## cubic Mo₃Si(100) contact to cubic RuSi(100)
ML-r²SCAN+rVV10 with HSE06 band edges results
remark: this method failed a lab check
electron injection barrier: 0.46 eV